Estimated by a model fitted to DFT

SnO2 (P42/mnm), Sb migration by the vacancy mechanism, rutile, on Sn's site, paired with a vacancy of Sn, charge -3 by ML-predicted r2SCAN → rate-limiting migration barrier 3.07 eV
La2O3, Ag atom at an interstitial site with charge +2, hexagonal by ML-r2SCAN → long-range migration barrier 1.11 eV
LaAlO3 (R-3c), migration of interstitial palladium, rhombohedral, charge +2 by estimated HSE06 → kinetic barrier to long-range diffusion 2.27 eV
SiC (F-43m), mobile interstitial Fe [+1], 3C by estimated HSE06 → kinetic barrier to long-range diffusion 2.6 eV
quartz-type GeO2, interstitial W atoms carrying total charge +1 by ML-estimated r2SCAN → hopping barrier for long-range diffusion 1.44 eV
bulk 2H-WS2, diffusing Si interstitials, q = +2 by ML-r2SCAN → hopping barrier for long-range diffusion 1.32 eV
Y3Al5O12 (Ia-3d), La atom at an interstitial site [+3], garnet by ML-r2SCAN → diffusion barrier 1.76 eV
CaF2, Pd(i)(+1), fluorite-type by ML-estimated HSE06 → migration barrier 1.68 eV
TiO2 (I41/amd), migration of interstitial Mo, anatase, charge +3 by surrogate HSE06 → migration barrier 1.63 eV
YF3 (Pnma), S on F moving with a neighbouring V_F, q = +2, orthorhombic by ML-r2SCAN → long-range migration barrier 1.15 eV
monoclinic HfO2, mobile interstitial Pd [+4] by surrogate HSE06 → activation energy for migration 3.63 eV
ZrSiO4 (I41/amd), C migration by the interstitial mechanism, zircon-type, charge 0 by surrogate r2SCAN → migration enthalpy 1.86 eV